Surrogate-model predictions for real and hypothetical materials (not simulated directly).

* Ca3Mg3AlBi2 intermetallic (P-62m, no. 189): ML-r2SCAN mean sound speed 2.86 km/s
* LaDyCrTe (lanthanum dysprosium chromium telluride) (R3m, no. 160): ML-r²SCAN+rVV10 rms Fermi velocity 2.69 ×10⁵ m/s